Output of a DFT surrogate for known or invented materials (not first-principles results).

## Ge2SeTi2V (P4mm, #99)
ML-r2SCAN results
RMS Fermi velocity: 2.92 ×10⁵ m/s